Predictions of a model fitted to DFT for possibly hypothetical materials (not first-principles results):

formula  symmetry  case  method  hydrogen adsorption energy calculated with the RPBE functional [eV]
FeIr$_{2}$Pt  No. 10  (001) slab  ML-RPBE  -0.2